Q: What does ML-r²SCAN+rVV10 give for zirconium pentatelluride (Cmcm, no. 63)?
A: The vibrational free energy F_vib at T = 1000 K is -514 meV/atom.

Q: What does ML-r2SCAN give for Ni9Ir2Zn (P-3m1, no. 164)?
A: The imaginary part of the relative permittivity at 633 nm is 25.7.

Q: What does ML-r2SCAN give for TaNi2BiRuW3 (I-42m, no. 121)?
A: The 633 nm reflectance is 55.3 %.

Q: What does ML-r²SCAN shifted to the HSE06 gap give for ZnSiCO (R3m, no. 160)?
A: The static electronic birefringence is 0.096.

Q: What does ML-r2SCAN give for MgMoIn (I4/mmm)?
A: The plasma frequency along the direction where it is lowest is 2.10 eV.

Q: What does ML-r2SCAN give for NiLa4Y4TiO15 (P1, no. 1)?
A: The Debye temp. is 459 K.

Task: estimate the ML-r²SCAN+rVV10 result for C5H4AgNO3S (P-1).
Answer: glass limit of κ_lat 0.808 W/(m·K)

Task: estimate the ML-r2SCAN result for FeRu3Ir2 (P4/mmm, no. 123).
Answer: bulk modulus 304 GPa